La0.5Bi0.5Al0.25Sc0.75O3/Sr0.5Pb0.5SnO3 on K0.5Ag0.5NbO3(001) by an ML model of a dielectric-dependent hybrid + SOC (remark: this method failed a lab check) => electron barrier from the first layer into the second -0.70 eV
K0.5Na0.5Ta0.25Nb0.75O3/Sr0.5Pb0.5Sn0.75Ge0.25O3 heterojunction grown on BiScO3(001) by an ML model of a dielectric-dependent hybrid + SOC (remark: this method failed a lab check) => electron barrier from the first layer into the second 0.26 eV
Sr0.5Ca0.5Zr0.75Ti0.25O3/CaSnO3 heterojunction grown on La0.5Y0.5Al0.5Lu0.5O3(001) by an ML model of a dielectric-dependent hybrid + SOC (remark: this method failed a lab check) => electron barrier from the first layer into the second -0.39 eV
β-Ga1.75In0.25O3/β-Al0.25In0.25Ga1.5O3 heterojunction grown on β-Al0.5In0.5GaO3(001) by an ML model of a dielectric-dependent hybrid + SOC (remark: this method failed a lab check) => electron barrier from the first layer into the second 0.15 eV
β-Ga0.5Al1.5O3/β-AlGaO3 heterojunction grown on β-Al0.5Ga1.5O3(010) by an ML model of a dielectric-dependent hybrid + SOC (remark: this method failed a lab check) => electron barrier from the first layer into the second -0.40 eV
Pb0.5Sr0.5HfO3/Na0.5K0.5TaO3 heterojunction grown on AgNbO3(001) by an ML model of a dielectric-dependent hybrid + SOC (remark: this method failed a lab check) => electron barrier from the first layer into the second -1.08 eV
SrTi0.25Hf0.75O3/LaSc0.25Ga0.75O3 heterojunction grown on K0.5Ag0.5TaO3(001) by an ML model of a dielectric-dependent hybrid + SOC (remark: this method failed a lab check) => electron barrier from the first layer into the second 1.68 eV
PbGe0.75Ti0.25O3/SrTi0.75Sn0.25O3 heterojunction grown on LSAT(001) by an ML model of a dielectric-dependent hybrid + SOC (remark: this method failed a lab check) => electron barrier from the first layer into the second 0.09 eV
β-AlGaO3/β-AlGa0.75In0.25O3 heterojunction grown on β-Al0.75In0.5Ga0.75O3(010) by an ML model of a dielectric-dependent hybrid + SOC (remark: this method failed a lab check) => electron barrier from the first layer into the second -0.41 eV
LaSc0.25Al0.75O3/NaSb0.75Ta0.25O3 heterojunction grown on SrTiO3(001) by an ML model of a dielectric-dependent hybrid + SOC (remark: this method failed a lab check) => electron barrier from the first layer into the second -2.34 eV
β-Al1.25In0.25Ga0.5O3/β-Ga1.25Al0.75O3 heterojunction grown on β-Al0.75Ga1.25O3(−201) by an ML model of a dielectric-dependent hybrid + SOC (remark: this method failed a lab check) => electron barrier from the first layer into the second -0.16 eV
β-Ga1.5In0.5O3/β-Ga2O3 heterojunction grown on β-Al0.25Ga1.75O3(010) by an ML model of a dielectric-dependent hybrid + SOC (remark: this method failed a lab check) => electron barrier from the first layer into the second 0.53 eV
β-Ga1.5Al0.5O3/β-Ga0.75Al1.25O3 heterojunction grown on β-AlIn0.25Ga0.75O3(−201) by an ML model of a dielectric-dependent hybrid + SOC (remark: this method failed a lab check) => electron barrier from the first layer into the second 0.70 eV
LaSc0.75Ga0.25O3/PbTi0.5Sn0.5O3 heterojunction grown on LaGaO3(001) by an ML model of a dielectric-dependent hybrid + SOC (remark: this method failed a lab check) => electron barrier from the first layer into the second -2.41 eV
Ca0.5Sr0.5TiO3/Na0.5K0.5NbO3 heterojunction grown on PrScO3(001) by an ML model of a dielectric-dependent hybrid + SOC (remark: this method failed a lab check) => electron barrier from the first layer into the second -0.61 eV
BaSnO3/CaSnO3 heterojunction grown on KNb0.5Sb0.5O3(001) by an ML model of a dielectric-dependent hybrid + SOC (remark: this method failed a lab check) => electron barrier from the first layer into the second 1.06 eV